1. olivine-type Mg2SnS4, S_Sn defect: ML-r2SCAN with HSE06 band edges (remark: further charges may be stable) (+/0) donor level above the valence band 1.10 eV
2. Hf0.52Si0.36Sr0.12O1.44N0.29 glass: ML-r2SCAN+rVV10 (remark: a learned potential made the glass) Young's modulus (Y) 112 GPa
3. strontium(111)/zircon-structured scandium phosphate (100) interface: ML-r2SCAN+rVV10 (remark: this method failed a lab check) interface separation energy 0.90 J/m^2
4. TiO2–Nb2O5–SiO2 glass (67.1 mol% TiO2, 26.6 mol% Nb2O5, 6.3 mol% SiO2): ML-r2SCAN+rVV10 (remark: a learned potential made the glass) formation energy relative to the pure elements -3.07 eV atom⁻¹
5. Ir (Fm-3m, #225), dilute solid solution of molybdenum: ML-r²SCAN dissolution energy from the elemental solute -1.18 eV
6. amorphous Pb14Ga28Te30S28: ML-r²SCAN (remark: a learned potential made the glass) static k value 19.8
7. Ti3Ga4 (Cmcm, #63), (041) facet: ML-r²SCAN work function 4.32 eV
8. MgO–La2O3–SiO2–TiO2 glass (69 mol% MgO, 17 mol% La2O3, 9.4 mol% SiO2, 4.7 mol% TiO2): ML-r²SCAN (remark: a learned potential made the glass) energy of formation (E_form) -3.12 eV atom⁻¹
9. thallium(0001)/C-terminated tungsten carbide-structured molybdenum monocarbide (0001) interface: ML-r2SCAN+rVV10 (remark: this method failed a lab check) interface separation energy 2.09 J/m^2
10. amorphous Si86Y14 oxynitride with 40% N: ML-r²SCAN (remark: a learned potential made the glass) energy of formation (E_form) -2.20 eV atom⁻¹
11. Si0.53Ta0.41Y0.06O1.98N0.13 glass: ML-r²SCAN (remark: a learned potential made the glass) estimated E_g including tail states 3.37 eV
12. Fm-3m cobalt disilicide (111) on top of Fm-3m magnesium oxide (100): ML-r2SCAN+rVV10 with HSE06 band edges (remark: this method failed a lab check) electron barrier height 3.30 eV